Estimated by a model fitted to DFT

crystal	theory	remark	result
Zr(0001) on SiO2(001) (α-cristobalite structure)	surrogate r2SCAN+rVV10	this method failed a lab check: a work of adhesion's change between two substrates	reversible work per unit area to separate the interface into two free surfaces 3.17 J m⁻²
W(111) [Im3̄m] with an orthorhombic TiB(101) overlayer	surrogate r2SCAN+rVV10	-	work per unit area to separate the interface into two free surfaces 4.9 J m⁻²
tetragonal AuI(001) with a hexagonal BaAgSb(0001) overlayer	surrogate r2SCAN+rVV10	-	work per unit area to separate the interface into two free surfaces 0.54 J m⁻²
tetragonal KN₃(001) with a SiC(100) [F4̄3m] overlayer	surrogate r2SCAN+rVV10	-	work per unit area to separate the interface into two free surfaces 2.94 J m⁻²
Im-3m W(111) on R-3m KErS2(0001)	surrogate r2SCAN+rVV10	this method failed a lab check: work of separation	work per unit area to separate the interface into two free surfaces 0.45 J m⁻²
orthorhombic ScAlO₃(100) with a cubic LaPb₃(110) overlayer	surrogate r2SCAN+rVV10	this method failed a lab check: work of separation	work per unit area to separate the interface into two free surfaces 1.53 J m⁻²
cubic YN(100) with a tetragonal Sr₂TiO₄(001) overlayer	surrogate r2SCAN+rVV10	-	work per unit area to separate the interface into two free surfaces 0.64 J m⁻²
hexagonal Na₃P(0001) with a cubic Yb(111) overlayer	surrogate r2SCAN+rVV10	this method failed a lab check: work of separation	work per unit area to separate the interface into two free surfaces 0.83 J m⁻²
cubic LiF(100) with a trigonal ZrTe₂(0001) overlayer	surrogate r2SCAN+rVV10	this method failed a lab check: work of separation	work per unit area to separate the interface into two free surfaces 0.2 J m⁻²
cubic CaF₂(111) with a cubic PdCu₃(110) overlayer	surrogate r2SCAN+rVV10	this method failed a lab check: work of separation	work per unit area to separate the interface into two free surfaces 0.51 J m⁻²
monoclinic CuAl(001) with a cubic Ir(111) overlayer	surrogate r2SCAN+rVV10	-	work per unit area to separate the interface into two free surfaces 4.43 J m⁻²
hexagonal NiAs(101̄0) with a cubic Na(110) overlayer	surrogate r2SCAN+rVV10	-	work per unit area to separate the interface into two free surfaces 1.5 J m⁻²
tetragonal Sn(100) with an orthorhombic CoGe₂(110) overlayer	surrogate r2SCAN+rVV10	-	work per unit area to separate the interface into two free surfaces 2.02 J m⁻²
hexagonal Pt₂Si₃(0001) with a W(110) [Im3̄m] overlayer	surrogate r2SCAN+rVV10	-	work per unit area to separate the interface into two free surfaces 3.97 J m⁻²
trigonal CaMg₂Sb₂(0001) with a hexagonal Ti(0001) overlayer	surrogate r2SCAN+rVV10	this method failed a lab check: work of separation	work per unit area to separate the interface into two free surfaces 1.98 J m⁻²
cubic Cs(110) with a cubic VRh₃(100) overlayer	surrogate r2SCAN+rVV10	-	work per unit area to separate the interface into two free surfaces 1.14 J m⁻²
P4/mmm TaRu(110) on Pm-3m BaSnO3(110)	surrogate r2SCAN+rVV10	this method failed a lab check: work of separation	work per unit area to separate the interface into two free surfaces 3 J m⁻²
Pm-3m NbO(110) on R-3m CuInO2(01-12)	surrogate r2SCAN+rVV10	this method failed a lab check: work of separation	work per unit area to separate the interface into two free surfaces 1.77 J m⁻²
Fd-3m C(100) on Pnma GeS(100)	surrogate r2SCAN+rVV10	-	work per unit area to separate the interface into two free surfaces 2.71 J m⁻²
monoclinic ScAl₃N₄(010) [wurtzite (11-20)] with a rhombohedral CaPtF₆(011̄2) overlayer	surrogate r2SCAN+rVV10	-	work per unit area to separate the interface into two free surfaces 2 J m⁻²
orthorhombic LaInO₃(001) with a cubic Fe₃Al(110) overlayer	surrogate r2SCAN+rVV10	this method failed a lab check: work of separation	work per unit area to separate the interface into two free surfaces 2.7 J m⁻²
C2/m TaTe2(20-1) on Pm-3m NbRh3(111)	surrogate r2SCAN+rVV10	-	work per unit area to separate the interface into two free surfaces 1.82 J m⁻²
tetragonal CuInS₂(101) with a cubic Mo(110) overlayer	surrogate r2SCAN+rVV10	this method failed a lab check: work of separation	work per unit area to separate the interface into two free surfaces 2.72 J m⁻²
orthorhombic Mo₂C(101) with a tetragonal Hf₃Si₂(100) overlayer	surrogate r2SCAN+rVV10	-	work per unit area to separate the interface into two free surfaces 4.54 J m⁻²
monoclinic MoO₂(101̄) with a cubic Sc₃InN(110) overlayer	surrogate r2SCAN+rVV10	-	work per unit area to separate the interface into two free surfaces 2.68 J m⁻²
trigonal IrGe₄(101̄1) with a cubic ScAl₃(110) overlayer	surrogate r2SCAN+rVV10	-	work per unit area to separate the interface into two free surfaces 2.12 J m⁻²
trigonal Co₂AlSi₂(011̄1) with a trigonal Ag₂F(101̄0) overlayer	surrogate r2SCAN+rVV10	-	work per unit area to separate the interface into two free surfaces 2.26 J m⁻²
Pnma Ca3SiO(001) on F-43m ScPtSb(110)	surrogate r2SCAN+rVV10	-	work per unit area to separate the interface into two free surfaces 1.52 J m⁻²
SiO₂(100) [I4̄2d] with a hexagonal LaCu₂(101̄1) overlayer	surrogate r2SCAN+rVV10	this method failed a lab check: work of separation	work per unit area to separate the interface into two free surfaces 2.43 J m⁻²
Sc(0001) on ZrO2(210) (polar orthorhombic hafnia structure)	surrogate r2SCAN+rVV10	this method failed a lab check: a work of adhesion's change between two substrates	reversible work per unit area to separate the interface into two free surfaces 2.19 J m⁻²
hexagonal GaN(101̄0) with a tetragonal BaHfN₂(001) overlayer	surrogate r2SCAN+rVV10	-	work per unit area to separate the interface into two free surfaces 0.92 J m⁻²
monoclinic Ni₃Sn₄(001) with a hexagonal AuSn(0001) overlayer	surrogate r2SCAN+rVV10	-	work per unit area to separate the interface into two free surfaces 1.84 J m⁻²